Estimated by a model fitted to DFT

When the ScN(001)–Tl(0001) interface is calculated with estimated r²SCAN+rVV10 (remark: this method failed its lab check), the ideal work of separation is 0.67 J/m2.
When VN(100) with a ZrMo2(110) overlayer is calculated with estimated r²SCAN+rVV10, the ideal work of separation is 3.3 J/m2.
We ran estimated r²SCAN+rVV10 on AgMg(110) on C(111) (diamond structure) (remark: this method failed its lab check) and found that its ideal work of separation is 1.01 J/m2.
We ran estimated r²SCAN+rVV10 on TaGe2(10-10) with a NiSi(011) overlayer and found that its ideal work of separation is 3.42 J/m2.
When P-3m1 Ni2In3(10-10) on R-3c Ga2O3(10-11) is calculated with estimated r²SCAN+rVV10 (remark: this method failed a lab check: work of separation), the ideal work of separation is 1.72 J/m2.
When Mo3Ge(100) with a ScSi(010) overlayer is calculated with estimated r²SCAN+rVV10, the ideal work of separation is 2.87 J/m2.
When KYS2(10-14) with an AlF3(10-14) overlayer is calculated with estimated r²SCAN+rVV10, the ideal work of separation is 0.63 J/m2.
We ran estimated r²SCAN+rVV10 on BeF2(01-11) with a TmIn3(110) overlayer (remark: this method failed a lab check: work of separation) and found that its ideal work of separation is 1.04 J/m2.
We ran estimated r²SCAN+rVV10 on P4/mmm TiAlN2(001) [rock salt (100)] on Fm-3m ScSe(100) and found that its ideal work of separation is 0.93 J/m2.
We ran estimated r²SCAN+rVV10 on trigonal La2O3(01-11) with a Pt2Si(112) overlayer (remark: this method failed a lab check: work of separation) and found that its ideal work of separation is 1.14 J/m2.
When P63/mmc Zr2InN(0001) on Pmc21 AlGaN2(100) [wurtzite (11-20)] is calculated with estimated r²SCAN+rVV10 (remark: this method failed a lab check: work of separation), the ideal work of separation is 3.45 J/m2.
When PaAs2(001) with a Zr3O(0001) overlayer is calculated with estimated r²SCAN+rVV10, the ideal work of separation is 3.2 J/m2.
When CaTiO3(010) with a Tm(10-10) overlayer is calculated with estimated r²SCAN+rVV10 (remark: this method failed a lab check: work of separation), the ideal work of separation is 3.09 J/m2.
When TiS3(001) with a CsCl(110) overlayer is calculated with estimated r²SCAN+rVV10, the ideal work of separation is 0.25 J/m2.
When Pm-3m ThTe(100) on I4/mcm Zr2Ni(110) is calculated with estimated r²SCAN+rVV10, the ideal work of separation is 3.02 J/m2.
When Ca3SiO(110) with a Cu(111) overlayer is calculated with estimated r²SCAN+rVV10 (remark: this method failed a lab check: work of separation), the ideal work of separation is 1.8 J/m2.